Approximate values: calculated results with some random noise added.

For the In2Se3-tet/HfS<sub>3</sub> vdW heterojunction (remark: this method failed a lab check: barrier for holes), we find the approximate r²SCAN+rVV10 with HSE06 band edges band offset VBM(HfS<sub>3</sub>) − VBM(In<sub>2</sub>Se<sub>3</sub>-tet) to be -1.0 eV.
Approximate r²SCAN+rVV10 with HSE06 band edges predicts the band offset VBM(WSe<sub>2</sub>) − VBM(Mo<sub>0.5</sub>W<sub>0.5</sub>Te<sub>2</sub>) for the Mo<sub>x</sub>W<sub>1−x</sub>Te<sub>2</sub> (x = 0.5)/WSe<sub>2</sub> vdW heterojunction (remark: this method failed a lab check: barrier for holes) to be -0.15 eV.
Note that the approximate r²SCAN+rVV10 with HSE06 band edges band offset VBM(MoSe<sub>2</sub>) − VBM(ZrNI) for the ZrNI/MoSe<sub>2</sub> vdW heterojunction (remark: this method failed a lab check: barrier for holes) is about -0.27 eV.
The approximate r²SCAN+rVV10 with HSE06 band edges value of the band offset VBM(MoSe<sub>2</sub>) − VBM(PtSTe) for the PtSTe/MoSe<sub>2</sub> vdW heterojunction (remark: this method failed a lab check: barrier for holes) is about -0.96 eV.
Our approximate r²SCAN+rVV10 with HSE06 band edges estimate of the band offset VBM(HfSe<sub>2</sub>) − VBM(BiBrTe) for BiBrTe on HfSe2 (remark: this method failed a lab check: barrier for holes) is 0.04 eV.
